Predictions of a model fitted to DFT for possibly hypothetical materials (not calculations):

- orthorhombic BeSi$_{3}$As$_{2}$ in Cmc2$_{1}$, orthorhombic, point defect H$_{i}$: an ML model of the study of a defect (r2SCAN+rVV10, against HSE06's band edges) (remark: further charges may be stable) defect formation energy (DFE) with E$_{F}$ at the center of the band gap, under defect-favoring growth conditions 1.82 eV
- β-Ga2O3/β-Al1.5Ga0.5O3 on β-Ga2O3(010): an ML model of a dielectric-dependent hybrid + spin-orbit coupling (remark: this method failed a lab check) valence band lineup (β-Ga$_{2}$O$_{3}$ measured from β-Al$_{1.5}$Ga$_{0.5}$O$_{3}$) 0.13 eV
- Ge$_{0.1}$Si$_{0.05}$Te$_{0.61}$Se$_{0.24}$ glass: ML-r²SCAN (remark: a learned potential made the glass) DC dielectric constant 21.2
- Ca-terminated CaSnO$_{3}$(010) (orthorhombic perovskite structure)/Ta(110) interface: ML-r2SCAN+rVV10 with HSE06 band edges n-type SBH -0.08 eV
- AgNbO$_{3}$–BaZr$_{0.75}$Ti$_{0.25}$O$_{3}$ heterointerface on a (001) PrScO$_{3}$ substrate: an ML model of a dielectric-dependent hybrid + spin-orbit coupling (remark: this method failed a lab check) valence band lineup (AgNbO$_{3}$ measured from BaZr$_{0.75}$Ti$_{0.25}$O$_{3}$) 0.98 eV
- amorphous Ni67Hf33 oxynitride with 38% N: ML-r2SCAN+rVV10 (remark: a learned potential made the glass) formation energy E$_{f}$ -1.74 eV/atom
- triclinic V$_{2}$AgO$_{4}$ in P$\bar{1}$, triclinic, (010)-oriented surface: ML-r²SCAN workfunction 4.56 eV
- Ti-terminated Ti$_{2}$AlN(0001) (211 MAX structure)/Cu(111) interface: ML-r2SCAN+rVV10 (remark: this method failed a lab check) W$_{sep}$ 4.41 J/m²
- rhombohedral La$_{2}$GeCl$_{2}$ in R$\bar{3}$m, rhombohedral: ML-r2SCAN and r2SCAN+rVV10 high-frequency dielectric constant 9.8
- HoRh2Mg2C in I4/mmm: ML-r²SCAN ρ(300 K) 12.9 micro-ohm cm
- hexagonal BaHg$_{2}$MnHPO$_{2}$F$_{2}$ in P6$_{3}$mc, hexagonal: ML-r²SCAN estimated energy gap 1.23 eV
- tetragonal Ba$_{2}$CaPt$_{4}$Zn$_{3}$ in P$\bar{4}$m2, tetragonal: ML-r²SCAN Drude plasma energy ħΩ_p 3.35 eV
- Sr2PtSn2 in C2/m, (401) surface: ML-GGA-PBEsol workfunction 2.96 eV
- monoclinic Sc$_{4}$Zr$_{2}$Ga$_{3}$N$_{3}$ in C2/c, monoclinic: ML-r²SCAN Drude plasma energy ħΩ_p 2.97 eV
- Y3ZnTe in C2/m: ML-r2SCAN+rVV10 enthalpy of formation -0.78 eV/atom
- ZrRh4Ir in Cmmm, (111) surface: ML-r²SCAN workfunction 4.42 eV